amorphous Hf54Mo19Al18Zr9 oxide was studied in ML-r2SCAN with HSE06's shift (remark: a learned potential made the glass; this method failed a lab check), where its predicted Eg (Tauc) equals 3.99 eV. silicon calcium oxynitride glass (Ca/(Si+Ca) = 0.19, N/(N+O) = 0.43) was studied in ML-r2SCAN with HSE06's shift (remark: a learned potential made the glass; this method failed a lab check), where its predicted Eg (Tauc) equals 5.26 eV.